Machine-learning estimates, not calculations

surrogate r²SCAN+rVV10 predicts that the BaGeF₆(112̄0) (R3̄m)/BeO(112̄0) (P6₃mc) interface has a work of separation of 0.42 J/m². surrogate r²SCAN+rVV10 predicts that Pbcn FeAl3Si2(100) on Pnma Mg2SiO4(100) (remark: this method failed a lab check: work of separation) has a work of separation of 1.25 J/m². surrogate r²SCAN+rVV10 gives the Nb₅Si₃(100) (I4/mcm)/Fe₂B(101) (I4/mcm) interface a work of separation of 4.18 J/m². surrogate r²SCAN+rVV10 predicts that La(111)/FeB-structured TiSi(110) (remark: this method has passed no lab check, and failed one on pairs that react) has a work of separation of 2.38 J/m². surrogate r²SCAN+rVV10 gives the LaRh₂(111) (Fd3̄m)/InSb(111)A (F4̄3m) interface (remark: this method failed a lab check: work of separation) a work of separation of 2.03 J/m². surrogate r²SCAN+rVV10 predicts that the Ta(110) (Im3̄m)/SrZrO₃(110) (Pm3̄m) interface (remark: this method failed a lab check: work of separation) has a work of separation of 2.26 J/m². surrogate r²SCAN+rVV10 gives Ti(0001) on Sr-ended SrVO3(001) (cubic perovskite structure) (remark: this method has passed no lab check, and failed one on pairs that react) a work of separation of 1.77 J/m². surrogate r²SCAN+rVV10 gives Fdd2 Y3Ge5(010) on R-3m CaCN2(01-12) (remark: this method failed a lab check: work of separation) a work of separation of 0.77 J/m². surrogate r²SCAN+rVV10 gives the YGe(111) (Cmcm)/Ca₂Ge(100) (Pnma) interface (remark: this method failed a lab check: work of separation) a work of separation of 1.03 J/m². surrogate r²SCAN+rVV10 gives the AuSn(101̄1) (P6₃/mmc)/Te₂SO₇(010) (Pmn2₁) interface (remark: this method failed a lab check: work of separation) a work of separation of 0.23 J/m². surrogate r²SCAN+rVV10 predicts that the NbC(100) (Fm3̄m)/PtS₂(0001) (P3̄m1) interface (remark: this method failed a lab check: work of separation) has a work of separation of 1.02 J/m². surrogate r²SCAN+rVV10 predicts that P4/mmm Ba2Nb5O9(001) on Fm-3m PaN(111) has a work of separation of 2.83 J/m². surrogate r²SCAN+rVV10 predicts that I4/m Zr5Te4(100) on Fm-3m BaF2(111) (remark: this method failed a lab check: work of separation) has a work of separation of 0.5 J/m². surrogate r²SCAN+rVV10 gives Im-3m V(110) on P4/mmm K2PtCl4(100) (remark: this method failed a lab check: work of separation) a work of separation of 1.34 J/m². surrogate r²SCAN+rVV10 gives Pm-3m ScAl3(110) on P21/m MoTe2(001) a work of separation of 1.02 J/m². surrogate r²SCAN+rVV10 gives the TiIr₃(100) (Pm3̄m)/Ti₃SiC₂(0001) (P6₃/mmc) interface a work of separation of 6.47 J/m². surrogate r²SCAN+rVV10 gives Pnnm Pd2B(101) on R-3c Al6Ge5(10-11) (remark: this method failed a lab check: work of separation) a work of separation of 2.49 J/m². surrogate r²SCAN+rVV10 gives the KH(100) (Fm3̄m)/Sr₂ZnN₂(001) (I4/mmm) interface a work of separation of 0.8 J/m². surrogate r²SCAN+rVV10 predicts that the MoO₂(100) (P4₂/mnm)/Mo₅Ge₃(101) (I4/mcm) interface has a work of separation of 2.44 J/m². surrogate r²SCAN+rVV10 gives Pt(001)/zircon-structured ScPO₄(100) (remark: this method failed a lab check: a work of adhesion's change between two substrates) a work of separation of 0.76 J/m². surrogate r²SCAN+rVV10 predicts that the LaSn₃(111) (Pm3̄m)/PbI₂(0001) (P6₃mc) interface (remark: this method failed a lab check: work of separation) has a work of separation of 0.3 J/m². surrogate r²SCAN+rVV10 predicts that Pmmn Cu3Sn(021) on Fm-3m Al(100) has a work of separation of 2.12 J/m². surrogate r²SCAN+rVV10 predicts that the Mg(101̄1) (P6₃/mmc)/Ag(100) (Fm3̄m) interface has a work of separation of 1.99 J/m². surrogate r²SCAN+rVV10 predicts that the Pt₂Si(100) (I4/mmm)/PtSe₂(0001) (P3̄m1) interface has a work of separation of 1 J/m². surrogate r²SCAN+rVV10 predicts that the TaB₂(0001) (P6/mmm)/GaAs(111)A (F4̄3m) interface (remark: this method failed a lab check: work of separation) has a work of separation of 2.91 J/m². surrogate r²SCAN+rVV10 gives the Co(100) (Fm3̄m)/BiOBr(001) (P4/nmm) interface (remark: this method failed a lab check: work of separation) a work of separation of 0.51 J/m². surrogate r²SCAN+rVV10 predicts that Pm-3n Mo3Si(110) on Cmcm Al2TiO5(010) (remark: this method failed a lab check: work of separation) has a work of separation of 1.83 J/m². surrogate r²SCAN+rVV10 predicts that P6/mmm FeSn(20-21) on Cmcm SrSn(010) has a work of separation of 1.09 J/m². surrogate r²SCAN+rVV10 predicts that the TaSb₂(001) (C2/m)/InGaSb₂(100) (P4̄m2) [zincblende (110)] interface (remark: this method failed a lab check: work of separation) has a work of separation of 1.5 J/m². surrogate r²SCAN+rVV10 gives the Ni₃C(112̄3) (R3̄c)/NiGe(001) (Pnma) interface a work of separation of 3.27 J/m². surrogate r²SCAN+rVV10 gives the YGe(010) (Cmcm)/NiS(112̄0) (R3m) interface a work of separation of 2.24 J/m². surrogate r²SCAN+rVV10 gives the Au(110) (Fm3̄m)/Ta₂C(011̄1) (P3̄m1) interface a work of separation of 2.94 J/m².